Surrogate-model predictions

Compound & Method & Remark & W_sep [J/m²] \\
\hline
Ir(001) on N-ended Ta2N(11−21) (ε-Fe2N structure) & estimated r²SCAN+rVV10 & this method has passed no lab check, and failed one on pairs that react & 3.89 \\
P6/mmm YSi2 (10-11)/Pnma Ni2Ge (100) interface & estimated r²SCAN+rVV10 & - & 2.44 \\
C2/m Sr2Ru3O10 (100)/P63/mmc ScAl3C3 (0001) interface & estimated r²SCAN+rVV10 & this method failed a lab check: work of separation & 3.42 \\
Cmcm NiB(010) on Pm-3m PbTiO3(100) & estimated r²SCAN+rVV10 & this method failed a lab check: work of separation & 1.08 \\